compound & theory & remark & result \\
\hline
Pn-3m SiC$_2$N$_4$(100)/Fd-3m ZnGa$_2$O$_4$(100) heterostructure & ML-r²SCAN+rVV10 with HSE06 band edges & - & valence band step from ZnGa$_2$O$_4$ to SiC$_2$N$_4$ 1.3 eV \\
PbTi$_{0.25}$Ge$_{0.75}$O$_3$/PbTiO$_3$ heterojunction (substrate: NdGaO$_3$(001)) & an ML model of a dielectric-dependent hybrid with spin–orbit coupling & this method failed a lab check & valence band step from PbTiO$_3$ to PbTi$_{0.25}$Ge$_{0.75}$O$_3$ -0.3 eV \\